| Crystal | Functional | Remark | Formation energy [eV/atom] |
|---|---|---|---|
| amorphous GeAsSb (atomic ratio Ge:As:Sb = 48:26:26) | ML-r²SCAN+rVV10 | a learned potential made the glass | 0.1 |
| amorphous CuTa | ML-r2SCAN | a learned potential made the glass | 0.2 |
| amorphous Sn19.7Zr7.9Zn6.8Ga1.4O64.2 | ML-r²SCAN+rVV10 | a learned potential made the glass | -2.2 |
| amorphous Si16.3B10.1Al6.9Ti2.9O63.8 | ML-r²SCAN+rVV10 | a learned potential made the glass | -2.9 |
| amorphous AlMo (atomic ratio Al:Mo = 64:36) | ML-r2SCAN | a learned potential made the glass | 0.0 |
| amorphous Hf–Zr–Mg–O–N (19.3 at.% Hf, 11.4 at.% Zr, 5 at.% Mg, 59.8 at.% O and 4.5 at.% N) | ML-r²SCAN+rVV10 | a learned potential made the glass | -3.5 |
| amorphous Al22.2Ti7.5Hf4.5Y3.4O62.4 | ML-r²SCAN+rVV10 | a learned potential made the glass | -3.4 |
| amorphous Nb46B44Zr10 oxide | ML-r²SCAN+rVV10 | a learned potential made the glass | -2.8 |
| amorphous Ge42Si58 | ML-r²SCAN+rVV10 | a learned potential made the glass | 0.2 |
| amorphous Te16Se84 | ML-r²SCAN+rVV10 | a learned potential made the glass | 0.1 |
| amorphous P57Sr43 oxynitride with 50% N | ML-r²SCAN+rVV10 | a learned potential made the glass | -2.0 |
| amorphous Hf–Lu–O–N (24.1 at.% Hf, 15.4 at.% Lu, 39.4 at.% O and 21.2 at.% N) | ML-r²SCAN+rVV10 | a learned potential made the glass | -3.0 |